Rough figures, taken from calculations and perturbed at random

When the Y_Hf–Hᵢ complex in monoclinic HZO in Pc (an ordered alloy) is calculated with approximate HSE06, the E_b (Y_Hf (q = -1) + Hᵢ (q = -1) ⇌ (Y_Hf–Hᵢ) (q = -2), energy released on pairing) is 0.44 eV.

When Sc on Hf's site next to Y on Hf's site in HfO2 in Pca21 is calculated with approximate HSE06 (remark: the host may rearrange around Sc_Hf–Y_Hf(0)), the (0/2-) charge transition level above the VBM is 1.13 eV.

We ran approximate r2SCAN on H interstitial migration in orthorhombic yttrium fluoride in Pnma (q=-1) and found that its E_m (3D) is 0.07 eV.

When Ge on C's site next to N on C's site in C in Fd-3m is calculated with approximate HSE06, the E_b (neutral defects, energy released on pairing) is 1.08 eV.

When Ti on Zr's site next to a vacancy of Zr in monoclinic ZrO2 in P21/c is calculated with approximate HSE06 (remark: the host may rearrange around Ti_Zr–v_Zr(0); Ti_Zr–v_Zr can rearrange into a lower defect; the host may rearrange around v_Zr(0); v_Zr can rearrange into a lower defect), the E_b (Ti_Zr (q = 0) + V_Zr (q = 0) ⇌ (Ti_Zr–V_Zr) (q = 0), energy released on pairing) is 0.77 eV.

When V_Ge-mediated P_Ge diffusion in germanium (q=-2, unpaired electrons: 1) is calculated with approximate HSE06 (remark: At the lowest form or the saddle a carrier is only weakly bound, and spreads over much of the supercell), the E_m (3D) is 0.87 eV.

When the C_Al–Oᵢ complex in α-alumina in R3̄c is calculated with approximate HSE06 (remark: C_Al–O_i(-7) is lower with its parts further apart; the host may rearrange around C_Al–O_i(-7); some electrons of C_Al–O_i(-7) may be the host's own; C_Al–O_i(-7) may not be converged; the host may rearrange around C_Al(-3)), the E_b (n-type limit, E_F = E_c, energy released on pairing) is 0.56 eV.

When the Be_Al–V_Al complex in aluminum nitride is calculated with approximate HSE06 (remark: Be_Al–v_Al can rearrange into a lower defect; v_Al can rearrange into a lower defect), the E_b (neutral defects, energy released on pairing) is 0.33 eV.

When Mn migration by the interstitial mechanism in ZnTe in F-43m (zinc-blende, charge +2, unpaired electrons: 5) is calculated with approximate r2SCAN, the E_m (3D) is 0.34 eV.

When Ca interstitial migration in ordered crystalline IGZO in P2/m (q=+2) is calculated with approximate r2SCAN, the E_m along [0 1 0] is 1.88 eV.

We ran approximate HSE06 on As interstitial migration in rhombohedral lanthanum aluminate in R3̄c (q=-1) (remark: r2SCAN's barrier changed by -0.35 eV from the smaller supercell to the larger, so it may not be converged in the cell's size) and found that its E_m (3D) is 0.83 eV.

We ran approximate HSE06 on the Al_Ti–V_Sr complex in tetragonal strontium titanate in I4/mcm (remark: sensitive to the host's soft mode; the perfect host can distort, which the reference lacks; the host may rearrange around Al_Ti–v_Sr(0); the host may rearrange around v_Sr(0)) and found that its E_b (Al_Ti (q = 0) + V_Sr (q = 0) ⇌ (Al_Ti–V_Sr) (q = 0), energy released on pairing) is 0.58 eV.